These calculated values have been blurred a little, so none is exact

| formula | symmetry | system | method | remark | result |
|---|---|---|---|---|---|
| zinc-blende InP | F-43m | C on P's site next to Cd on In's site | approximate hybrid DFT (HSE06) | C_P–Cd_In can rearrange into a lower defect | binding energy E<sub>b</sub> (> 0 is attractive) for neutral defects 0.62 eV |
| bixbyite indium oxide | - | zinc–vacancy defect pair (Zn<sub>In</sub>–v<sub>In</sub>) | approximate hybrid DFT (HSE06) | the host may rearrange around Zn_In–v_In(+2); the host may rearrange around Zn_In(+1); the host may rearrange around v_In(+1) | binding energy E<sub>b</sub> (> 0 is attractive) for Zn<sub>In</sub><sup>+</sup> + v<sub>In</sub><sup>+</sup> -> (Zn<sub>In</sub>-v<sub>In</sub>)<sup>2+</sup> 1 eV |
| baddeleyite (zirconia) | - | magnesium–tantalum defect pair (Mg<sub>Zr</sub>–Ta<sub>Zr</sub>) | approximate hybrid DFT (HSE06) | the host may rearrange around Mg_Zr–Ta_Zr(+1) | (−/+) CTL below the CBM 4.08 eV |
| C | Fd-3m | Sn on C's site next to a vacancy of C | approximate hybrid DFT (HSE06) | - | binding energy E<sub>b</sub> (> 0 is attractive) for Sn<sub>C</sub><sup>0</sup> + v<sub>C</sub><sup>2+</sup> -> (Sn<sub>C</sub>-v<sub>C</sub>)<sup>2+</sup> 9.33 eV |
| zinc-blende boron nitride | - | carbon–vacancy defect pair (C<sub>B</sub>–v<sub>N</sub>) | approximate hybrid DFT (HSE06) | C_B–v_N(-2) can rearrange into a lower defect; the host may rearrange around C_B–v_N(-2); C_B–v_N can rearrange into a lower defect; v_N can rearrange into a lower defect | binding energy E<sub>b</sub> (> 0 is attractive) for C<sub>B</sub><sup>-</sup> + v<sub>N</sub><sup>-</sup> -> (C<sub>B</sub>-v<sub>N</sub>)<sup>2-</sup> 3.63 eV |
| orthorhombic hafnium oxide | Pca2<sub>1</sub>, #29 | scandium–tantalum defect pair (Sc<sub>Hf</sub>–Ta<sub>Hf</sub>) | approximate hybrid DFT (HSE06) | some electrons of Sc_Hf–Ta_Hf(-4) may be the host's own; some electrons of Ta_Hf(-3) may be the host's own | binding energy E<sub>b</sub> (> 0 is attractive) for Sc<sub>Hf</sub><sup>-</sup> + Ta<sub>Hf</sub><sup>3-</sup> -> (Sc<sub>Hf</sub>-Ta<sub>Hf</sub>)<sup>4-</sup> -0.4 eV |
| wurtzite zinc oxide | P6<sub>3</sub>mc, #186 | sodium–vacancy defect pair (Na<sub>Zn</sub>–v<sub>Zn</sub>) | approximate hybrid DFT (HSE06) | a level of Na_Zn may be missing | binding energy E<sub>b</sub> (> 0 is attractive) for Na<sub>Zn</sub><sup>-</sup> + v<sub>Zn</sub><sup>-</sup> -> (Na<sub>Zn</sub>-v<sub>Zn</sub>)<sup>2-</sup> -0.28 eV |
| zinc-blende gallium arsenide | F-43m, #216 | boron–hydrogen defect pair (B<sub>Ga</sub>–H<sub>i</sub>) | approximate hybrid DFT (HSE06) | - | binding energy E<sub>b</sub> (> 0 is attractive) for Fermi level in the middle of the gap 0.37 eV |
| ordered zinc-blende InGaAs<sub>2</sub> | - | arsenic-vacancy-assisted migration of arsenic-site tellurium, charge state +2 | approximate DFT (r2SCAN) | The guest and the vacancy have formal charges of one sign, so they may repel, and be kept together only by the definition; In r2SCAN, at the highest saddle, a mostly filled level lies 0.22 eV above the host's conduction edge, so with that method's gap the defect may not hold this charge there | migration energy barrier E<sub>m</sub> parallel to the (0 0 1) plane 2.04 eV |
| diamond cubic silicon | - | boron–gallium defect pair (B<sub>Si</sub>–Ga<sub>Si</sub>) | approximate hybrid DFT (HSE06) | - | binding energy E<sub>b</sub> (> 0 is attractive) for B<sub>Si</sub><sup>-</sup> + Ga<sub>Si</sub><sup>-</sup> + h⁺ -> (B<sub>Si</sub>-Ga<sub>Si</sub>)<sup>-</sup> 0.25 eV |
| beta-Si3N4 | P63/m | C on Si's site next to Ti on Si's site | approximate hybrid DFT (HSE06) | - | binding energy E<sub>b</sub> (> 0 is attractive) for C<sub>Si</sub><sup>-</sup> + Ti<sub>Si</sub><sup>-</sup> -> (C<sub>Si</sub>-Ti<sub>Si</sub>)<sup>2-</sup> 1.08 eV |
| cubic zinc telluride | - | phosphorus–hydrogen defect pair (P<sub>Te</sub>–H<sub>i</sub>) | approximate hybrid DFT (HSE06) | - | (2−/0) CTL below the CBM 0.46 eV |
| diamond-cubic germanium | - | germanium-vacancy-assisted migration of germanium-site phosphorus, charge state -1 | approximate DFT (r2SCAN) | At the lowest form or the saddle a carrier is only weakly bound, and spreads over much of the supercell | migration barrier in all three dimensions 1.05 eV |
| InGaZnO4 | P2/m | W on In's site next to interstitial O, an ordered alloy | approximate hybrid DFT (HSE06) | W_In(+3) may not be converged | binding energy E<sub>b</sub> (> 0 is attractive) for W<sub>In</sub><sup>3+</sup> + O<sub>i</sub><sup>0</sup> -> (W<sub>In</sub>-O<sub>i</sub>)<sup>3+</sup> 0.16 eV |
| Cu2O | Pn-3m | Cl on O's site next to a vacancy of Cu | approximate hybrid DFT (HSE06) | - | binding energy E<sub>b</sub> (> 0 is attractive) for Cl<sub>O</sub><sup>0</sup> + v<sub>Cu</sub><sup>-</sup> -> (Cl<sub>O</sub>-v<sub>Cu</sub>)<sup>-</sup> 1.87 eV |
| monoclinic HZO | Pc, #7 | lanthanum–lanthanum defect pair (La<sub>Hf</sub>–La<sub>Hf</sub>), compositionally ordered alloy | approximate hybrid DFT (HSE06) | the host may rearrange around La_Hf–La_Hf(+2); the host may rearrange around La_Hf–La_Hf(0); La_Hf–La_Hf can rearrange into a lower defect | (0/2+) CTL above the VBM 0.55 eV |
| zinc-blende ZnSe | F-43m, #216 | aluminum–chlorine defect pair (Al<sub>Zn</sub>–Cl<sub>Se</sub>) | approximate hybrid DFT (HSE06) | - | binding energy E<sub>b</sub> (> 0 is attractive) for Fermi level in the middle of the gap -0.75 eV |
| cubic Sc2O3 | Ia-3 | Mg on Sc's site next to Mg on Sc's site | approximate hybrid DFT (HSE06) | the host may rearrange around Mg_Sc–Mg_Sc(+2); the host may rearrange around Mg_Sc–Mg_Sc(+1) | (+/2+) CTL above the VBM 0.06 eV |
| alpha-alumina | R-3c, #167 | calcium–fluorine defect pair (Ca<sub>Al</sub>–F<sub>O</sub>) | approximate hybrid DFT (HSE06) | - | binding energy E<sub>b</sub> (> 0 is attractive) for Ca<sub>Al</sub><sup>-</sup> + F<sub>O</sub><sup>-</sup> -> (Ca<sub>Al</sub>-F<sub>O</sub>)<sup>2-</sup> 0.67 eV |
| 4H-silicon carbide | P6<sub>3</sub>mc, #186 | nitrogen–hydrogen defect pair (N<sub>C</sub>–H<sub>i</sub>) | approximate hybrid DFT (HSE06) | - | binding energy E<sub>b</sub> (> 0 is attractive) for neutral defects 2.9 eV |
| hafnon (hafnium silicate) | - | phosphorus–hydrogen defect pair (P<sub>Si</sub>–H<sub>i</sub>) | approximate hybrid DFT (HSE06) | some electrons of P_Si–H_i(-4) may be the host's own | (4−/2−) CTL above the VBM 6.42 eV |
| zinc-blende gallium phosphide | - | indium interstitial migration, charge state +1 | approximate DFT (r2SCAN) | - | migration barrier in all three dimensions 0.99 eV |
| wurtzite GaN | P63mc | Sc on Ga's site next to interstitial Be | approximate hybrid DFT (HSE06) | - | binding energy E<sub>b</sub> (> 0 is attractive) for Sc<sub>Ga</sub><sup>0</sup> + Be<sub>i</sub><sup>2+</sup> -> (Sc<sub>Ga</sub>-Be<sub>i</sub>)<sup>2+</sup> 0.7 eV |
| WC-type tantalum nitride | - | tantalum-vacancy-assisted migration of tantalum-site silicon | approximate DFT (r2SCAN) | - | migration energy barrier E<sub>m</sub> parallel to the (0 0 1) plane 3.41 eV |